{"compound": "Cs2RbScF6", "space_group": "Fm-3m", "method": "ML-r2SCAN meta-GGA", "r2SCAN high-frequency relative permittivity": 2.19}
{"compound": "Ba5Sb4Te10", "space_group": "Fmm2", "method": "ML-HSE06 hybrid DFT", "electronic contribution to the dielectric constant": 12.3}
{"compound": "CaHgO2", "space_group": "R-3m", "method": "ML-r2SCAN0", "electronic contribution to the dielectric constant": 3.45}
{"compound": "Sn2(AsO4)F", "space_group": "Ama2", "method": "ML-HSE06 hybrid DFT", "electronic contribution to the dielectric constant": 3.85}